crystal  symmetry  theory  crystal binding energy relative to isolated atoms [eV/atom]
KRbAg2PdCa3  Pbcm  ML-r2SCAN+rVV10  2.6